Estimated by a model fitted to DFT

Task: estimate the ML-predicted r2SCAN result for diffusion of interstitial Mo in 3C-SiC (triply positive).
Answer: migration barrier 2.75 eV